trigonal CaCd2As2 (0001)/TiSi2 (001) (Fddd) stack by ML-r²SCAN+rVV10 (remark: this method failed a lab check) → work of separation 1.38 J/m²
Ca2EuI6 (P-62m) by ML-r²SCAN+U+rVV10 → hole mass 31.6 m_e
InFeP2 (P-4m2), interstitial Fe by ML-HSE06 (remark: further charges may be stable) → transition level above valence band (+1/0) 1.11 eV
amorphous Te49Fe42Nb9 oxide by ML-r²SCAN+rVV10 (remark: a learned potential made the glass) → formation energy -1.65 eV/atom
In0.3125Al0.25Ga0.4375As/In0.125Al0.875As0.8125Sb0.1875, pseudomorphic on InP(001) by ML-HSE06 + spin-orbit coupling (remark: this method failed a lab check) → electron barrier from the first layer into the second 0.48 eV
(110)-oriented cubic La4FeAl3 surface (Im-3m) by ML-r2SCAN → surface energy 0.85 J/m²
hexagonal Li3As (0001)/cubic Si (110) heterojunction, fit 3 by ML-r²SCAN+rVV10 with HSE06 band edges → valence offset (film less substrate) -0.16 eV
Ge14.3Hf13.7Zr5.3O66.7 glass by ML-r²SCAN+rVV10 (remark: a learned potential made the glass) → density 6.46 g/cm³
(111)-oriented monoclinic RbAg3Se2 surface (C2/m), from the bulk band edges by ML-HSE06 → ionization energy 4.59 eV
Hg0.5Mg0.5S/In0.5Ga0.5P on In0.25Al0.75As(001) by ML-HSE06 + spin-orbit coupling (remark: this method failed a lab check) → hole barrier from the first layer into the second -0.92 eV
ZrN contact to Ge (110) by ML-r2SCAN → interface energy 1.60 J/m²
orthorhombic NaHg2O2Cl (Pccn) by ML-r2SCAN → shear modulus 11.2 GPa